Surrogate-model predictions

[ML-hybrid DFT (HSE06)] monoclinic ZrO2, H–Zr complex (H_i–Zr_i) (remark: shallow levels aren't counted): transition level above valence band (+3/+1) = 3.57 eV
[ML-estimated hybrid DFT (HSE06)] alpha-quartz SiO2 (space group P3221, no. 154), Li–H complex (Li_Si–H_i): binding energy (positive if they attract) (Fermi level at the valence band's top) = 0.8 eV
[surrogate hybrid DFT (HSE06)] Si, As–La complex (AsSi–LaSi): binding energy (positive if they attract) (As_Si(+1) + La_Si(-1) → As_Si–La_Si(0)) = 1 eV
[estimated hybrid DFT (HSE06)] GaN, Sb–vacancy complex (SbGa–VN): binding energy (positive if they attract) (Sb_Ga(+2) + v_N(+1) → Sb_Ga–v_N(+3)) = -0.32 eV
[estimated DFT (r2SCAN)] ordered ferroelectric Hf0.5Zr0.5O2, Te diffusing interstitially, net charge +6: migration barrier = 2.89 eV
[ML-estimated hybrid DFT (HSE06)] alpha-Al2O3 (space group R-3c, no. 167), Mg–Nb complex (MgAl–NbAl): binding energy (positive if they attract) (Mg_Al(-1) + Nb_Al(0) → Mg_Al–Nb_Al(-1)) = 0.09 eV
[estimated hybrid DFT (HSE06)] monoclinic HfO2, Cu–Nb complex (CuHf–NbHf) (remark: shallow levels aren't counted): transition level above valence band (0/-1) = 1.71 eV
[ML-hybrid DFT (HSE06)] beta-Ga2O3, Zn–Na complex (Zn_Ga–Na_i) (remark: shallow levels aren't counted): transition level above valence band (+1/0) = 0.54 eV